# A fitted model's guesses for real and hypothetical materials (not first-principles results)

At the ML-HSE06 level, CsRbTiO3 (cesium rubidium titanium oxide) [Cmcm, #63] shows an electronic dielectric constant of 3.08.

According to ML-r²SCAN, Al as a dilute alloying solute in hafnium metal (Hf) [P63/mmc, #194] has a solution energy relative to the elemental solute of -0.63 eV.

At the ML-r²SCAN level, MgHf2TiN4 (magnesium hafnium titanium nitride) [P-6m2, #187] shows a shear elastic modulus of 155 GPa.

According to ML-PBEsol, a (100) slab of Ca7CuZn8S16 (calcium copper zinc sulfide) [Pmn21, #31] has a surface energy σ of 0.59 J/m^2.